| Compound | Symmetry | Method | Electron effective mass m_e* along the c direction [m0] |
|---|---|---|---|
| rhombohedral CsAl3(SO4)2(OH)6 | R-3m | ML-r2SCAN | 0.48 |
| trigonal LuGaTeO6 | P-31c | ML-r2SCAN | 0.47 |
| monoclinic C2H6ClCuSe | P21/c | ML-r²SCAN+rVV10 | 0.94 |
| monoclinic K2HfH4Cl2 | C2/m | ML-r²SCAN+rVV10 | 1.14 |